* LuMg3Pd4 (Im-3m, No. 229): ML-r²SCAN plasmonic quality −ε1/ε2 at 633 nm 1.0
* Ba2V2O7 (Pnma, No. 62), (101) surface: ML-r²SCAN filled surface states above valence top 0.50 eV